Machine-learning estimates, not calculations

With ML-predicted HSE, we obtain for the complex formed by a Co atom occupying a C lattice site and a Pt atom occupying a Si lattice site in 3C-SiC a binding energy of the complex (isolated defects minus complex) for neutral defects of 2.39 eV. With ML-HSE, we obtain for Ag on In's site next to Zn on Ga's site in InGaZnO4 (space group P2/m) (an ordered alloy) (remark: shallow levels aren't counted) a (−/0) thermodynamic transition level above the valence band edge of 0.8 eV. Calculations on Hf on Zr's site next to Sr on Hf's site in HfZrO4 (space group Pc) (an ordered alloy) with ML-estimated HSE yield a binding energy of the complex (isolated defects minus complex) for neutral defects of 0.12 eV. With estimated HSE, we obtain for the complex formed by a substitutional B dopant and a substitutional Y dopant in diamond (C) (remark: shallow levels aren't counted) a (−/0) thermodynamic transition level above the valence band edge of 3.26 eV. Calculations on the complex formed by a substitutional Si dopant and a substitutional Sn dopant in Ge-I with estimated HSE yield a binding energy of the complex (isolated defects minus complex) for neutral defects of 0.01 eV. With ML-predicted r²SCAN, we obtain for migration of the vanadium interstitial in rhombohedral TaLiO3 (space group R3c, no. 161) (+3 charge state) a migration barrier of 1.74 eV. With surrogate r²SCAN, we obtain for migration of the Br interstitial in zircon-type ZrSiO4 (space group I41/amd, no. 141) (-1 charge state) a migration barrier of 0.15 eV. Calculations on Al on N's site next to Ga on Al's site in wurtzite AlN (space group P63mc) with ML-predicted HSE (remark: shallow levels aren't counted) yield a (+/2+) thermodynamic transition level below the conduction band edge of 2.8 eV. Calculations on the complex formed by a Ga atom occupying a Ca lattice site and a Ca vacancy in cubic CaF2 with ML-HSE yield a binding energy of the complex (isolated defects minus complex) for Ga_Ca⁺ + V_Ca⁰ → (Ga_Ca-V_Ca)⁺ of 0.46 eV. With surrogate r²SCAN, we obtain for migration of the P interstitial in anatase TiO2 (space group I41/amd, no. 141) (+3 charge state) a migration barrier of 1.68 eV. With ML-HSE, we obtain for Na on Zn's site next to Na on Zn's site in zinc-blende ZnS (space group F-43m) (remark: shallow levels aren't counted) a (2−/−) thermodynamic transition level above the valence band edge of 0.46 eV. With estimated HSE, we obtain for P on Ga's site next to Si on Ga's site in wurtzite GaN (space group P63mc) a binding energy of the complex (isolated defects minus complex) for P_Ga⁰ + Si_Ga⁺ → (P_Ga-Si_Ga)⁺ of 0.33 eV. With ML-estimated HSE, we obtain for C on O's site next to Nb on Si's site in alpha-quartz SiO2 (space group P3221) a binding energy of the complex (isolated defects minus complex) for C_O⁰ + Nb_Si⁰ → (C_O-Nb_Si)⁰ of 2.28 eV. With surrogate HSE, we obtain for the complex formed by a Ga atom occupying a Zr lattice site and an interstitial Fe atom in monoclinic ZrO2 a binding energy of the complex (isolated defects minus complex) for Fermi level at the host's own trapped hole's level of 0.6 eV. Calculations on migration of the Co interstitial in rutile SnO2 (space group P42/mnm, no. 136) (+1 charge state) with ML-estimated HSE yield a migration barrier of 0.58 eV. Calculations on the complex formed by a substitutional C dopant and an interstitial vanadium atom in diamond cubic Si with ML-estimated HSE yield a binding energy of the complex (isolated defects minus complex) for p-type limit, EF = Ev of -0.03 eV. Calculations on Na on Zn's site next to interstitial N in wurtzite ZnO (space group P63mc) with ML-estimated HSE yield a binding energy of the complex (isolated defects minus complex) for p-type limit, EF = Ev of 1.61 eV. Calculations on Li on Hf's site next to Ti on Hf's site in HfO2 (space group Pca21) with estimated HSE yield a binding energy of the complex (isolated defects minus complex) for neutral defects of 0.39 eV. Calculations on the complex formed by a Li atom occupying a Ga lattice site and an interstitial Be atom in monoclinic Ga2O3 with estimated HSE yield a binding energy of the complex (isolated defects minus complex) for Li_Ga⁰ + Be_i²⁺ → (Li_Ga-Be_i)²⁺ of 1.14 eV. Calculations on the complex formed by a Ca atom occupying a Si lattice site and an interstitial K atom in zincblende SiGe (space group F-43m, no. 216) (an ordered alloy) with ML-HSE (remark: shallow levels aren't counted) yield a (−/0) thermodynamic transition level above the valence band edge of 0.27 eV. Calculations on Be migration by the interstitial mechanism in BN (space group F-43m) (zinc-blende, charge +2) with estimated r²SCAN yield a migration barrier of 1.62 eV. Calculations on As migration by the interstitial mechanism in GeO2 (space group P42/mnm) (rutile, charge +5) with ML-r²SCAN yield a migration barrier of 1.3 eV. Calculations on Br migration by the vacancy mechanism in Sc2O3 (space group Ia-3) (bixbyite, on O's site, paired with a vacancy of O, charge +3) with surrogate HSE yield a migration barrier of 2.22 eV. With ML-HSE, we obtain for Cu on Ga's site next to interstitial O in zinc-blende GaAs (space group F-43m) a binding energy of the complex (isolated defects minus complex) for Cu_Ga⁻ + O_i⁰ → (Cu_Ga-O_i)⁻ of 0.17 eV.